Estimates for ideal, clean interfaces

| crystal | theory | remark | interfacial work of separation [J m-2] |
|---|---|---|---|
| orthorhombic Sb2Se3 (100) covered by hexagonal WC (10-10) | ML-r2SCAN+rVV10 | this method failed a lab check: work of separation | 0.9 |
| hexagonal V2GaC (0001) covered by orthorhombic NiGe (001) | ML-r2SCAN+rVV10 | - | 3.9 |
| rhombohedral LaCuO3 (01-12) covered by tetragonal Ni3P (100) | ML-r2SCAN+rVV10 | - | 3.1 |
| rhombohedral Y6WO12 (01-12) covered by tetragonal TbVO4 (110) | ML-r2SCAN+rVV10 | - | 1.8 |
| rhombohedral CuRhO2 (10-14) covered by cubic Ag (110) | ML-r2SCAN+rVV10 | this method failed a lab check: work of separation | 1.8 |
| cubic ZnGa2O4 (100) covered by rhombohedral LaCuO2 (01-12) | ML-r2SCAN+rVV10 | - | 1.6 |
| orthorhombic SrNbO3 (010) covered by hexagonal Co (10-10) | ML-r2SCAN+rVV10 | - | 3 |
| tetragonal CaWO4 (112) covered by cubic ScNi2 (110) | ML-r2SCAN+rVV10 | this method failed a lab check: work of separation | 1.4 |
| orthorhombic Na2PtO2 (001) covered by cubic NdHg (111) | ML-r2SCAN+rVV10 | this method failed a lab check: work of separation | 1.1 |
| Pnma IrSi(011) on P-3m1 Ge2As2Te5(0001) | ML-r2SCAN+rVV10 | this method failed a lab check: work of separation | 0.9 |
| trigonal Cs2PtC2 (10-10) covered by hexagonal Hf5Si3 (10-10) | ML-r2SCAN+rVV10 | this method failed a lab check: work of separation | 0.6 |
| orthorhombic Cu2MgSiS4 (010) covered by cubic YMg (100) | ML-r2SCAN+rVV10 | this method failed a lab check: work of separation | 2.6 |